Values estimated by a neural network

ML-r²SCAN+rVV10 with HSE06 band edges run on film of TaN(10-11) [P-62m] on cubic ZrO2(110) (remark: this method failed a lab check) finished: n-type Schottky barrier height = 0.99 eV
ML-r2SCAN run on a-Al2O3 covered by GaTa (remark: a learned potential made the glass) finished: unrelaxed W_sep = 0.91 J m⁻²
ML-r²SCAN, from the Fermi surface run on Pd2CuGe (Cmcm) finished: mean plasma frequency = 5.51 eV
ML-r2SCAN run on SrVO3Cl (P1) (remark: without LO-TO splitting) finished: highest phonon wavenumber at q = 0 (without LO–TO splitting) = 935 cm^-1
ML-r²SCAN+rVV10 run on Br13 F1 Nb6(111) (#20) finished: surface energy σ = 0.22 J m⁻²
ML-r2SCAN run on Al1 Ge3 Ni2 (#115) finished: predicted band-gap energy = 0.00 eV
ML-r²SCAN+rVV10 run on Cu3 Sc1 Te3(001) (#44), from the bulk band edges finished: ionisation energy = 4.76 eV
ML-r2SCAN run on HfCuGaSi (Amm2) finished: K_0 = 136 GPa
ML-r2SCAN run on Au in Al at 450 K finished: free energy of grain boundary segregation = -0.46 eV
ML-r2SCAN run on Tl-doped Cu at 900 K finished: free energy of grain boundary segregation = -0.72 eV
ML-r2SCAN run on H2 O6 Sc2 Se1 Y2 (#194) finished: K_0 = 116 GPa
ML-r²SCAN with hybrid band edges run on GaN/a-Ca2Ga2O5 interface (remark: a learned potential made the glass; this method failed a lab check) finished: CBO (Ca2Ga2O5 relative to GaN) = 0.88 eV